# Machine-learning estimates for known or invented materials

According to ML-r²SCAN, Y2Pd5In in #107 has a free-carrier plasma frequency of 3.48 eV.